Surrogate-model predictions

Calculations on W on Hf's site next to Zr on Hf's site in HfO2 [Pca21] with ML-predicted HSE (remark: shallow levels aren't counted) yield a transition level (4-/6-) above E$_v$ of 5.86 eV.